Surrogate-model predictions

Tb(0001)/Sc₃InN(111) interface by ML-predicted r2SCAN+rVV10 => work of separation 2.58 J/m²